None of the values below was calculated or measured; each is a machine-learned estimate of what the named method would yield. Some random noise has been added.

Using estimated HSE06, we find that the complex binding energy (sum of the two neutral formation energies minus that of the neutral pair) for a pair of adjacent defects in MgO (Fm-3m) comprising one Hf atom in an interstitial position and Mn substituting for Mg is 5.3 eV.
For reference, the estimated HSE06 pairwise binding energy for a complex of interstitial H and an extra Zr atom between lattice sites at nearest-neighbour separation in cubic BN (remark: all defects neutral) is 2.7 eV.
For an extra Pt atom between lattice sites directly beside the W monovacancy in bulk 2H-WSe2, estimated HSE06 gives the neutral-pair binding energy as 3.6 eV.
System: a single Hf interstitial and the Sb_O substitutional defect side by side in BeO; functional: estimated HSE06; neutral-pair binding energy (positive when the pair is more stable than its separate neutral parts): 4.8 eV.
For Bi on the O sublattice adjacent to the Al_Cu substitutional defect in Cu2O, the pair binding energy (neutral charge states, negative if unbound) expected from estimated HSE06 is 1.0 eV.
If you need the neutral binding energy (referenced to the two isolated neutral defects, positive if pairing is favoured) for BAs containing the Ru_i defect and Zr at an interstitial site as nearest neighbours, estimated HSE06 gives about 1.62 eV.
The value we adopt for the estimated HSE06 complex binding energy (sum of the two neutral formation energies minus that of the neutral pair) of the Ru interstitial with a single B atom replacing Cd as its nearest neighbour in zinc-blende CdTe is 2.6 eV.
The estimated HSE06 functional places the pairing energy (isolated neutral defects minus neutral pair, positive if bound) for the nearest-neighbour configuration of an extra Fe atom between lattice sites and Sb occupying one O site in monoclinic ZrO2 at 2.5 eV.
The entry for a pair of adjacent defects in fluorite CeO2 comprising one Cu atom in place of a host Ce atom and one Sc atom in place of a host Ce atom records the estimated HSE06 defect binding energy (pair and separate parts all uncharged, positive means bound) as 0.25 eV.
What does estimated HSE06 give for the pair binding strength (energy by which the neutral pair lies below its separate neutral constituents) of interstitial Ni and one Sr atom in place of a host In atom side by side in zinc-blende InP? 1.8 eV.
The predicted defect binding energy (pair and separate parts all uncharged, positive means bound) for H on the N sublattice and Sb on the Al sublattice in adjacent positions in the AlN lattice, using estimated HSE06, is about 4.1 eV.
If estimated HSE06 is used for a single Zn atom replacing Al paired with substitutional Re on the Al site at nearest-neighbour distance in θ-Al2O3, the resulting pair binding strength (energy by which the neutral pair lies below its separate neutral constituents) is 2.0 eV.
For GaN with the Mn_Ga substitutional defect sitting right next to a single P atom replacing Ga, we find the estimated HSE06 neutral complex binding energy to be 0.4 eV.
Note that the estimated HSE06 neutral-pair binding energy for a single Mn atom replacing Al and a single N vacancy side by side in wurtzite AlN is 1.4 eV.
For Bi at a site normally held by O next to P occupying one O site in SiO2, we find the estimated HSE06 pair binding energy (neutral charge states, negative if unbound) to be 1.28 eV.
If you need the pairing energy (isolated neutral defects minus neutral pair, positive if bound) for the Re_Hf substitutional defect paired with the F-on-O substitution at nearest-neighbour distance in monoclinic HfO2, estimated HSE06 gives 3.99 eV.
